non-crystalline Ta0.49Al0.31Ti0.2O2.09 / ML-r2SCAN (remark: a learned potential made the glass) / predicted gap with tail states 3.28 eV